Surrogate-model predictions for materials that may not exist (not simulated directly).

Compound, Space group, Theory, Reflectivity for light of wavelength 650 nm [%]
Ca₄PtS, C2/c, ML-r²SCAN, 51
Dy₃Cd₅, Cmmm, ML-r²SCAN, 55
Dy₂Ru₃Ga₉, Cmcm, ML-r²SCAN, 47
MgFeCo₂, Fm3̄m, ML-r²SCAN, 62